Machine-learning estimates, not calculations

Im$\bar{3}$m molybdenum(110) deposited on Fm$\bar{3}$m neodymium monotelluride (100) was studied in ML-r2SCAN+rVV10, where its work of interfacial separation equals 2.22 J/m².

Within ML-r2SCAN+rVV10, I4/mcm Ir$_{3}$Si(001) deposited on Fm$\bar{3}$m dysprosium dihydride (110) is found to have a work of interfacial separation of 3.39 J/m².

Within ML-r2SCAN+rVV10, P6/mmm tantalum diboride (0001) deposited on Immm Nb$_{3}$B$_{4}$(001) is found to have a work of interfacial separation of 4.97 J/m².

Within ML-r2SCAN+rVV10, Fm$\bar{3}$m tantalum carbide (100) deposited on P4$_{3}$2$_{1}$2 yttrium pyrogermanate (001) (remark: this method failed a lab check: work of separation) is found to have a work of interfacial separation of 1.39 J/m².

Im$\bar{3}$m tantalum(110) deposited on P$\bar{3}$m1 CaCd$_{2}$P$_{2}$(10$\bar{1}$1) was studied in ML-r2SCAN+rVV10 (remark: this method failed a lab check: work of separation), where its work of interfacial separation equals 2.64 J/m².

Within ML-r2SCAN+rVV10, P6$_{3}$/mmc ruthenium(10$\bar{1}$0) deposited on Pmc2$_{1}$ AlGaN$_{2}$(100) [wurtzite (11-20)] (remark: this method failed a lab check: work of separation) is found to have a work of interfacial separation of 2.63 J/m².

Fm$\bar{3}$m calcium sulfide (100) deposited on P$\bar{4}$3m copper vanadium selenide (100) was studied in ML-r2SCAN+rVV10, where its work of interfacial separation equals 0.84 J/m².

the Fe2P-structured palladium silicide (10$\bar{1}$1)/iron(110) interface was studied in ML-r2SCAN+rVV10 (remark: this method has passed no lab check, and failed one on pairs that react), where its work of separation (WoS) equals 3.3 J/m².

P6222 TaGe2(0001) on Fm-3m ThSe(100) was studied in ML-r2SCAN+rVV10, where its work of interfacial separation equals 2.01 J/m².

Pn$\bar{3}$m SiC$_{2}$N$_{4}$(100) deposited on P2/c lutetium tantalate (11$\bar{1}$) was studied in ML-r2SCAN+rVV10, where its work of interfacial separation equals 0.97 J/m².

P63/mmc Hf2S(0001) on P63/mmc Tm(10-10) was studied in ML-r2SCAN+rVV10, where its work of interfacial separation equals 3.38 J/m².

P6$_{3}$/mmc ruthenium(0001) deposited on I4/mcm Pt$_{3}$Ge(112) was studied in ML-r2SCAN+rVV10, where its work of interfacial separation equals 3.91 J/m².